Predictions of a model fitted to DFT for possibly hypothetical materials (not calculations):

When NaBa4CuO4(CO3)2 in I-42m is calculated with ML-r²SCAN, the zero-point vibrational energy (ZPVE) is 74.1 meV atom⁻¹. When PbMo3S6 in P-6m2 is calculated with ML-r2SCAN+rVV10, the V/N is 19.9 Å3/atom. When HoLuIn2Ni2 in Pnnm is calculated with ML-r²SCAN, the bulk resistivity × electron mean free path is 16.9 ×10⁻¹⁶ Ω m². We ran ML-r2SCAN+rVV10 on Sn0.61Si0.28Zn0.11O1.89 glass (remark: a learned potential made the glass) and found that its mean coordination of the cations is 5.12. We ran ML-r2SCAN with HSE06 band edges on germanium-site arsenic (AsGe) in BaGe2 (barium digermanide) in Pnma (in the growth regime where the defect forms most readily) (remark: further charges may be stable) and found that its defect formation energy at the valence band maximum (q = 0) is 0.83 eV. When Ba20Ga26Au7 in Cm is calculated with ML-r²SCAN, the reflectivity for light of wavelength 450 nm is 49.9 %. We ran ML-r²SCAN on Sr4In2Al in R-3m and found that its energy of cohesion is 2.52 eV atom⁻¹. When Sr2CoPdAl4 in Amm2 is calculated with ML-r²SCAN, the imaginary relative permittivity (2nk) at 633 nm is 10.1. When NbGa3(101)/SrGd2O4(001) is calculated with ML-r2SCAN+rVV10, the potential step due to the interface dipole is 1.61 eV. When GePdTe in Pnma is calculated with ML-r²SCAN, the reflectivity for light of wavelength 550 nm is 59.1 %. We ran ML-r2SCAN+SOC on C6H6CdINO3 in P-1 and found that its CB spin splitting is 0.0 meV. We ran ML-r²SCAN on UReHf4 in Pbam and found that its energy of formation including the spin-orbit interaction is -0.10 eV atom⁻¹. When Ti3NbZn8 in P3m1 is calculated with ML-r²SCAN, the max. plasma freq. is 2.94 eV. When BaTb4Sn3Se10 in C2/m is calculated with ML-r2SCAN+rVV10 shifted to the HSE06 gap (remark: 4f levels left out), the estimated offset of the absorption onset above the band gap is 0.464 eV. When BaNiSb2O7 in P-1 is calculated with ML-r2SCAN+U, the estimated Eg^dir is 2.49 eV. We ran ML-r²SCAN on Li2Ta4MnNiRh in Cmm2 and found that its ρλ figure of merit along the worst transport axis is 42.9 ×10⁻¹⁶ Ω m². We ran ML-r2SCAN, against HSE06's band edges on vanadium-site barium (Ba_{V}) in LaVO4 (lanthanum vanadate) in I4_1/amd and found that its ionization energy of the deepest defect level, measured from the nearer band edge is 2.01 eV. We ran ML-r2SCAN shifted to the HSE06 gap on ZrTi3Zn4S12O48 in R-3m and found that its direct absorption edge (α = 1 μm⁻¹) is 3.93 eV. When CuMgAlTe3 in P222 is calculated with ML-r2SCAN+rVV10 shifted to the HSE06 gap, the ideal solar cell efficiency η (thickness L = 0.5 μm, direct absorption) is 14.9 %. We ran ML-r²SCAN on La3NiAlS7 in P1 (for T = 300 K) and found that its phonon thermal conductivity for a grain size of 100 nm is 1.07 W/mK. When the (10-10) surface of ZnCu2GeS4 in P3_121 (from the bulk band edges) is calculated with ML-r²SCAN, the electron affinity χ is 4.26 eV. We ran ML-r2SCAN+rVV10 and r2SCAN on ZrTeS in P3m1 and found that its electron Fröhlich coupling constant is 0.85. We ran ML-r2SCAN+rVV10 shifted to the HSE06 gap on Hf7HgC15N30 in C2/c and found that its direct absorption edge (α = 1 μm⁻¹) is 3.92 eV. We ran ML-r²SCAN on Ag2NiAs3 in Pnma and found that its Fermi-level spin polarization magnitude is 2.1 %.